Surrogate-model predictions

Formula; Symmetry; Case; Method; Remark; Result
4H-SiC; -; defect pair of substitutional Al on the Si site and the Be interstitial; ML-predicted HSE06 hybrid DFT; -; binding energy of the complex (EF at the VBM, positive means attraction) 1.4 eV
monoclinic HfO2; P21/c; defect pair of substitutional Li on the Hf site and the N interstitial; ML-predicted HSE06 hybrid DFT; -; binding energy of the complex (Fermi level at the host's own trapped hole's level, positive means attraction) 1.93 eV
tetragonal ZrO2; -; Ta hopping between interstitial positions, charge state +1; ML-predicted r2SCAN meta-GGA; -; migration barrier 2.02 eV
O1 Zn1; -; defect pair of substitutional Ag on the Zn site and substitutional Te on the O site; ML-predicted HSE06 hybrid DFT; -; binding energy of the complex (Ag_Zn^0 + Te_O^+ → (Ag_Zn-Te_O)^+, positive means attraction) 1.26 eV
diamond-cubic C; -; As hopping between interstitial positions, charge state -1; estimated r2SCAN meta-GGA; -; migration barrier 5 eV
monoclinic Ga2O3; -; defect pair of substitutional N on the O site and the F interstitial; ML-HSE06 hybrid DFT; shallow levels aren't counted; (2+/+) defect level above the top of the valence band 1.52 eV
2H-MoS2; P63/mmc; Re on Mo's site next to interstitial K; ML-HSE06 hybrid DFT; -; binding energy of the complex (Re_Mo^0 + K_i^+ + e⁻ → (Re_Mo-K_i)^0, positive means attraction) -0.04 eV
Ga1 N1; -; defect pair of substitutional In on the Ga site and the Ga vacancy; ML-predicted HSE06 hybrid DFT; -; binding energy of the complex (In_Ga^0 + V_Ga^- → (In_Ga-V_Ga)^-, positive means attraction) 0.14 eV
corundum Al2O3; -; As hopping between interstitial positions, charge state +1; ML-HSE06 hybrid DFT; -; migration barrier 2 eV
In1 P1; -; defect pair of substitutional La on the In site and substitutional S on the P site; ML-HSE06 hybrid DFT; -; binding energy of the complex (La_In^0 + S_P^+ → (La_In-S_P)^+, positive means attraction) 0.15 eV
Ga1 Sb1; -; defect pair of substitutional Ba on the Ga site and substitutional I on the Sb site; ML-HSE06 hybrid DFT; -; binding energy of the complex (Ba_Ga^- + I_Sb^2+ → (Ba_Ga-I_Sb)^+, positive means attraction) 0.85 eV
Si; -; defect pair of a substitutional N atom and a substitutional Pd atom; ML-estimated HSE06 hybrid DFT; shallow levels aren't counted; (0/−) defect level above the top of the valence band 0.62 eV